Approximate values: calculated results with some random noise added.

Using approximate r²SCAN, we find that the binding energy (positive if bound) for Mg_Hf[-2] + Si_Hf[-1] → (Mg_Hf-Si_Hf)[-3] for Mg_Hf-Si_Hf in polar orthorhombic hafnium dioxide (Pca2₁) is 0.82 eV.
For a Sb₂Te₃/WSSe van der Waals heterostructure (remark: this method failed a lab check: barrier for holes), the valence band offset E_v(WSSe) − E_v(Sb₂Te₃) expected from approximate r2SCAN+rVV10 with HSE06 band edges is -0.1 eV.
The approximate r²SCAN data give the ΔE_m for migration in the (0 0 1) plane for interstitial H (Hᵢ) diffusion in tungsten(IV) selenide (P6₃/mmc, bulk 2H, charge state +1) as about 0.91 eV.
The approximate HSE06 number for the energy of the P-site substitutional defect in the fourth atomic layer on the InP side, relative to the primary interface site of the S-on-As or S-on-P substitutional defect at the interface of In₀.₅Al₀.₅As on (001) InP (impurity sheet density 1.43×10¹⁴ cm⁻²) is about 0.00 eV.
For the metastable trap depth E_c − E_t (+2/+1) for V_O-V_O in zircon-type ZrSiO₄, the approximate HSE06 value is 2.99 eV.
Modelling the fluorine interstitial defect at the interface formed by Si₀.₇₅Ge₀.₂₅ on the (001) face of silicon (impurity sheet density 0.84×10¹⁴ cm⁻²) (remark: the alloy is an ordered stand-in) with approximate r²SCAN, one finds that the interface segregation energy with respect to a bulk-like site in Si₀.₇₅Ge₀.₂₅ is about 0.0 eV.
If approximate r2SCAN+rVV10 with HSE06 band edges is used for YCuS₂ (101) covered by ZrGe (001) (remark: this method failed a lab check: a barrier's change between two metals on one substrate), the resulting n-SBH is about 0.97 eV.
Note that the approximate r²SCAN W_sep (unrelaxed) for crystalline Ru₃Mo/HfO₂ (remark: a learned potential made the glass) is 1.87 J/m^2.
This section concerns selenium occupying Ge or Si lattice sites at the interface of Si₀.₇₅Ge₀.₂₅ on (001)-oriented silicon (impurity sheet density 1.69×10¹⁴ cm⁻²) (remark: the alloy is an ordered stand-in), whose interface segregation energy with respect to a bulk-like site in Si₀.₇₅Ge₀.₂₅ in approximate HSE06 is about 0.04 eV.
Method: approximate HSE06; property: interface segregation energy with respect to a bulk-like site in In₀.₅Ga₀.₅As; structure: the Sn-on-Ga or Sn-on-In substitutional defect at the interface of In₀.₅Ga₀.₅As on (001) InP (impurity sheet density 1.43×10¹⁴ cm⁻²); value: about 0.02 eV.
We report the approximate r2SCAN+rVV10 W_sep for a Ni (111)/Li₃P (0001) junction (remark: this method failed a lab check: work of separation) as about 1.55 J/m^2.
The entry for interstitial Zn (Znᵢ) diffusion in aluminium arsenide (F4̄3m, zinc-blende, charge state +2) records the approximate HSE06 ΔE_m for 3D migration as 0.81 eV.
For a system consisting of Ru alloyed with Re (T = 800 K), the approximate r²SCAN segregation energy at the most favorable site is -0.38 eV.
Here the GB segregation free energy for Cd in Pd at 650 K is given by approximate r²SCAN as about 0.08 eV.
